Estimates, from a fitted model

ML-estimated enthalpy of formation ΔH_f [eV/atom]
Sm₁.₈Gd₀.₂O₃ is -3.78
Na₅Nb₆YO₁₉ is -2.84
FeP₁₂ is -0.21
Li₁₃Ge₄ is -0.36
Li4MgMo2O11Si is -2.49
Cs₄CuI₆ is -1.44
Mn7GeO12 is -2.03
MgPt [Pm-3m] is -0.80
TmP is -1.74
CsIF₂ is -1.98
K₂Sn₁₄Ru is -0.18
LaAg₁₃ is -0.07
ordered Cs₀.₂₅Rb₁.₇₅O is -1.19
SmYO₃ is -3.87
Sr₂Li₆Mo₅O₁₈ is -2.40
Hf₀.₁Ta₀.₉ is -0.04